# Values estimated by a neural network (not calculations)

Calculations on the (10-11) surface of Co8Al7 (space group P-3m1) with ML-RPBE yield a ΔE_O (RPBE) of -0.73 eV. With an ML model of the study of adsorption in HSE06+D4 (starting from r2SCAN's structures), we obtain for the (11-1) facet of La2MnRu2 intermetallic (space group C2/c) an energy of adsorption of COOH from the D4-corrected HSE06 hybrid functional of -2.80 eV. With ML-r2SCAN meta-GGA, we obtain for the (20-1) facet of scandium gold phosphide Sc2Au3P4 (space group Cm) a r²SCAN adsorption energy of H of -0.36 eV. Calculations on the (01-12) facet of bismuth gallium sulfide Bi2GaS4 (space group R-3m) with ML-RPBE yield an E_ads of COOH (RPBE) of -0.09 eV. Calculations on the (001) surface of Ni6Rh2Zn (space group C2/m) with ML-RPBE yield a ΔE_C (RPBE) of 2.17 eV. With ML-RPBE, we obtain for the (201) facet of barium lead neptunium oxide Ba2PbNpO6 (space group C2/m) a ΔE_H (RPBE) of -0.33 eV. With ML-r2SCAN meta-GGA, we obtain for the (010) facet of TcIr intermetallic (space group Pnma) a r²SCAN adsorption energy of OH of -0.53 eV. Calculations on the (10-10) facet of barium platinum telluride BaPtTe (space group P-6m2) with ML-RPBE yield a ΔE_H (RPBE) of -0.19 eV.